Learned estimates of DFT results for materials that may not exist (not first-principles results).

an ML model of the study of a defect (r2SCAN+rVV10, against HSE06's band edges) run on Bi₄As₂S₃ (P3̄m1), Mnᵢ defect (remark: further charges may be stable) finished: defect's formation energy in mid-gap, under the growth that favours it = -0.37 eV
ML-r2SCAN+rVV10 run on amorphous Sb17As10Ge4Ba69 (remark: a learned potential made the glass) finished: density = 4.97 g/cm³
ML-DFT-r2SCAN run on K2PtAg3 (R-3m), (11-23) surface finished: work function = 2.83 eV
ML-DFT-r2SCAN run on MgTa4AlPt10Rh8 (F-43m) finished: plasma frequency = 2.76 eV
ML-r2SCAN+rVV10 run on SbOBr3 (P21/m) finished: energy of formation = -0.73 eV/atom
ML-DFT-r2SCAN run on PrBi2AuO4 (P4/mmm), (110) surface, from the bulk band edges (remark: 4f levels left out) finished: ionization energy = 4.56 eV
ML-DFT-r2SCAN run on Ba₂Zn(SeO₄)₂·2H₂O (P1̄) finished: estimated band gap = 4.69 eV
ML-DFT-r2SCAN run on MgAs₂O₆ (P6₃/mcm), at 300 K finished: isotopically pure lattice thermal conductivity = 18.7 W/(m K)
ML-DFT-HSE06 run on HfSeS (Aem2) finished: estimated band gap = 1.36 eV
ML-DFT-HSE06 run on C₆H₉ClN₂O₂ (C2/c), V_O defect (remark: further charges may be stable) finished: transition level above valence band (0/-1) = 4.04 eV
ML-r2SCAN with HSE06 band edges run on Ag2Al2TeS3 (C2), P on S's site, in the growth that favours it most (remark: further charges may be stable) finished: formation energy with Fermi level in mid gap = 0.98 eV
ML-r2SCAN+rVV10 run on ZnC₆O₃PH₁₄Br (P1̄) finished: shear modulus = 5.9 GPa
ML-r2SCAN+rVV10 with HSE06 band edges run on monolayer BiOCl on Cu(110) (remark: this method failed a lab check) finished: electron barrier = -0.43 eV
ML-r2SCAN+rVV10 run on cubic Mo₃Si(100) with a γ-Mg₂GeO₄(110) overlayer (remark: this method failed a lab check) finished: work of separation = 2.88 J/m²
ML-r2SCAN+rVV10 with HSE06 band edges run on film of face-centered cubic Pt(100) on tetragonal InGaSb₂(100) [zincblende (110)] (remark: this method failed a lab check) finished: electron barrier = -0.08 eV
ML-DFT-HSE06 run on CaSb₄PbO₁₂ (P1̄) finished: static permittivity = 15.6